# Neural-network predictions (not simulated directly)

With ML-HSE06, we obtain for Ni3CoH6 (space group P1, no. 1) a predicted VBM–CBM gap of 0.00 eV.
With ML-HSE06, we obtain for SnAg2RaS4 (space group R32, no. 155) a predicted VBM–CBM gap of 1.68 eV.
With ML-HSE06, we obtain for CoAlCa2O6 (space group C2/m, no. 12) a predicted VBM–CBM gap of 0.25 eV.
With ML-HSE06+D3, we obtain for TlLaSeS (space group R3m) a predicted VBM–CBM gap of 2.36 eV.
Calculations on Si9H10FIO (space group P-1, no. 2) with ML-HSE06 yield a predicted VBM–CBM gap of 3.35 eV.
Calculations on CuBaBS3 (space group C2/m, no. 12) with ML-GW (G0W0 from HSE06) yield a predicted VBM–CBM gap of 2.80 eV.
Calculations on Mo2Sc3LuO12 (space group P21/c, no. 14) with ML-HSE06 yield a predicted VBM–CBM gap of 3.76 eV.
With ML-HSE06, we obtain for KFeTeO6 (space group C2) a predicted VBM–CBM gap of 2.73 eV.
Calculations on V2SrO6 (space group C2/m, no. 12) with ML-HSE06 yield a predicted VBM–CBM gap of 4.41 eV.
With ML-GW (G0W0 from r2SCAN), we obtain for ZrSr3O5 (space group P3, no. 143) a predicted VBM–CBM gap of 5.44 eV.
With ML-HSE06, we obtain for V2AlTi32N33 (space group P3, no. 143) a predicted VBM–CBM gap of 0.00 eV.
With ML-evGW0, we obtain for MgCoIrS4 (space group Imma) a predicted VBM–CBM gap of 1.48 eV.